The following values are all machine-learning estimates of the named functional's results, rather than calculations or measurements. Some random noise has been added.

In the ML-estimated HSE06 description of a single Cr interstitial added to a vacancy decorated with three Zn on adjacent substitutional sites in germanium (remark: all defects neutral), the binding energy of the added interstitial is 1.9 eV.
The interstitial trapping energy that ML-estimated HSE06 assigns to vanadium at an interstitial site trapped by a vacancy whose nearest neighbours include two Ga in germanium (remark: all defects neutral) is 2.57 eV.
The value we adopt for the ML-estimated HSE06 pairing energy (isolated neutral defects minus neutral pair, positive if bound) of Cu substituting for Si immediately neighbouring Ru on the Si sublattice in SiGe, ordered as zinc blende (the real alloy is random) is 0.3 eV.
Result for one B atom in place of a host Si atom in the first coordination shell of one Nb atom in place of a host Ge atom in SiGe, ordered as zinc blende (the real alloy is random), ML-estimated HSE06 level, binding energy (energy released when two neutral defects form a neutral pair): about 1.7 eV.
For a system consisting of a complex of one vacancy and one Te and three Se on adjoining lattice sites in Ge (Fd-3m) (remark: all defects neutral), the ML-estimated HSE06 total vacancy-dopant binding energy is 8.0 eV.
Result for an extra Al atom between lattice sites held at a cluster of one P substituted next to a vacancy in silicon (remark: all defects neutral), ML-estimated HSE06 level, binding energy of the added interstitial: 5.8 eV.
With ML-estimated HSE06, the neutral-interstitial binding energy for the complex formed when the Co_i defect joins the S4V complex in Ge is 1.7 eV.
What does ML-estimated HSE06 give for the trap binding energy (last interstitial only, all species neutral, positive if trapped) of an interstitial vanadium atom bound to a complex of one vacancy and four Mg on adjoining lattice sites in germanium? 2.5 eV.
Based on ML-estimated HSE06, the total vacancy-dopant binding energy for a cluster of one B and three Mg substituted next to a vacancy in silicon (remark: all defects neutral) is estimated at about 5.22 eV.
[ML-estimated HSE06] The pairwise binding energy for the Li interstitial adjacent to Au at an interstitial site in SiGe (remark: all defects neutral) is 0.6 eV.
At the ML-estimated HSE06 level, the attachment energy (one extra neutral interstitial joining a neutral cluster, positive if bound) for the complex formed when the Zn_i defect joins a vacant site bordered by three As in substitutional positions in germanium is 4.19 eV.
With ML-estimated HSE06, the full dissociation energy (cost of separating the cluster into a vacancy and individual dopants, all neutral) for a complex of one vacancy and one C and three Bi on adjoining lattice sites in germanium is 5.1 eV.
With the ML-estimated HSE06 functional, the pairwise binding energy for a single Hf atom replacing Ge and the In_Ge substitutional defect in adjacent positions in the SiGe lattice (remark: all defects neutral) works out to 0.57 eV.
With ML-estimated HSE06, the trapping energy (energy released when the neutral cluster binds one more neutral interstitial) for Si (Fd-3m) containing an extra Ta atom between lattice sites attached to the vacancy-centred Mg3V cluster is about 2.51 eV.
What does ML-estimated HSE06 give for the neutral-pair binding energy (positive when the pair is more stable than its separate neutral parts) of the Sc interstitial and a single Ru atom replacing Ge on neighbouring sites in SiGe, ordered as zinc blende (the real alloy is random)? 1.80 eV.
